| crystal | symmetry | system | method | remark | result |
|---|---|---|---|---|---|
| Ru2Si/SiGe(110) interface | - | - | ML-r2SCAN with HSE06 band edges | this method failed a lab check | n-type SBH 0.7 eV |
| Ti-terminated Ti2AlC(0001) with a Nb(110) overlayer | - | - | ML-r2SCAN+rVV10 | this method failed a lab check | W_sep 4.6 J/m2 |
| trigonal Sr9Sn3O2 | P-3m1, No. 164 | H(i) defect | an ML model of the study of a defect (r2SCAN, against HSE06's band edges) | further charges may be stable | defect formation energy E_f (EF at midgap, most favorable chemical potentials) 0.2 eV |
| CsTaSb2O6 | Fm-3m | (331) surface | ML-r2SCAN | - | valence band maximum below the vacuum level 5.0 eV |